ML-r²SCAN+U gives a neutral O vacancy in MnTi2O6 (I41md) (O-rich) a formation energy of 2.06 eV.

ML-r²SCAN+rVV10 gives NaYSe4 (P4/nbm, No. 125) a mean electron effective mass of 0.47 m_e.

ML-HSE predicts that mercury difluoride (HgF2) (R-3m, No. 166) has an electronic permittivity of 3.05.

ML-r²SCAN+rVV10 predicts that Cs3KNp3Sb3At3S11 (P-1, No. 2) has a hole mass of 3.7 m_e.

ML-r²SCAN+rVV10 gives Ag2CdP2S6 (C2/c, No. 15) a hole mass of 1.31 m_e.

ML-r²SCAN with hybrid band edges gives a-Sn0.8B0.2O1.38P0.35 deposited on GaN (remark: a learned potential made the glass; this method failed a lab check) an electron barrier of 1.24 eV.

ML-r²SCAN gives a neutral Si monovacancy in NbVSi2 (R-3, No. 148) (silicon chemical potential at its upper limit) a formation energy of 2.21 eV.

ML-r²SCAN+rVV10 predicts that ScReSi68Ru3 (P2/m) has a bulk modulus of 107 GPa.